Estimates from a network trained on simulations for materials that may not exist (not simulated directly):

Within ML-r²SCAN with HSE06 band edges, La on Ba's site in BaTi2O5 (Pnma) (remark: further charges may be stable) is found to have a transition level above valence band (+1/0) of 4.02 eV.